Er2NTeF (I-4m2, no. 119) by ML-r2SCAN+rVV10 shifted to the HSE06 gap → n_⊥c (λ = 589 nm) 3.0
Ra3GaRhO6 (R-3c) by ML-r2SCAN shifted to the HSE06 gap → n_⊥c (λ = 589 nm) 2.1